Estimated by a model fitted to DFT

{"formula": "rhombohedral LaAlO3", "sg": "R-3c", "case": "Sc replacing Al neighboring Na replacing Al (Sc_Al–Na_Al)", "xc": "ML-estimated hybrid DFT (HSE06)", "remark": "shallow levels aren't counted", "(+/0) thermodynamic transition level above the valence band edge [eV]": 0.42}
{"formula": "bixbyite In2O3", "sg": "Ia-3", "case": "Co interstitial defect neighboring Ge replacing In (Co_i–Ge_In)", "xc": "ML-predicted hybrid DFT (HSE06)", "remark": "shallow levels aren't counted", "(3+/2+) thermodynamic transition level above the valence band edge [eV]": 1.63}
{"formula": "InP", "case": "Fe replacing In neighboring C replacing P (Fe_In–C_P)", "xc": "estimated hybrid DFT (HSE06)", "remark": "shallow levels aren't counted", "(−/2−) thermodynamic transition level above the valence band edge [eV]": 1.22}
{"formula": "MgO", "sg": "Fm-3m", "case": "vacancy of Mg next to interstitial Cr", "xc": "ML-estimated hybrid DFT (HSE06)", "remark": "shallow levels aren't counted", "(−/2−) thermodynamic transition level above the valence band edge [eV]": 6.26}
{"formula": "alpha-quartz SiO2", "sg": "P3221", "case": "Cu on Si's site next to S on O's site", "xc": "surrogate hybrid DFT (HSE06)", "remark": "shallow levels aren't counted", "(2−/3−) thermodynamic transition level above the valence band edge [eV]": 5.58}
{"formula": "c-BN", "case": "Ga replacing B neighboring F replacing N (Ga_B–F_N)", "xc": "estimated hybrid DFT (HSE06)", "remark": "shallow levels aren't counted", "(0/−) thermodynamic transition level above the valence band edge [eV]": 5.01}
{"formula": "wurtzite BeO", "case": "Cr interstitial defect neighboring Hf replacing Be (Cr_i–Hf_Be)", "xc": "ML-estimated hybrid DFT (HSE06)", "remark": "shallow levels aren't counted", "(2−/4−) thermodynamic transition level above the valence band edge [eV]": 9.44}
{"formula": "theta-Al2O3", "case": "Ni interstitial defect neighboring a native Al interstitial (Ni_i–Al_i)", "xc": "ML-estimated hybrid DFT (HSE06)", "remark": "shallow levels aren't counted", "(4+/3+) thermodynamic transition level above the valence band edge [eV]": 1.74}
{"formula": "3C-SiC", "sg": "F-43m", "case": "vacancy on the C sublattice neighboring I replacing C (V_C–I_C)", "xc": "ML-hybrid DFT (HSE06)", "remark": "shallow levels aren't counted", "(+/0) thermodynamic transition level above the valence band edge [eV]": 2.17}
{"formula": "monoclinic HfZrO4", "sg": "Pc", "case": "Hf-on-Zr antisite defect neighboring Ge replacing Zr (Hf_Zr–Ge_Zr), ordered alloy", "xc": "ML-estimated hybrid DFT (HSE06)", "remark": "shallow levels aren't counted", "(0/2−) thermodynamic transition level above the valence band edge [eV]": 4.15}
{"formula": "C", "sg": "Fd-3m", "case": "Ge on C's site next to Zn on C's site", "xc": "surrogate hybrid DFT (HSE06)", "remark": "shallow levels aren't counted", "(−/2−) thermodynamic transition level above the valence band edge [eV]": 4.4}
{"formula": "monoclinic HfO2", "sg": "P21/c", "case": "vacancy of O next to interstitial K", "xc": "ML-estimated hybrid DFT (HSE06)", "remark": "shallow levels aren't counted", "(0/−) thermodynamic transition level above the valence band edge [eV]": 5.2}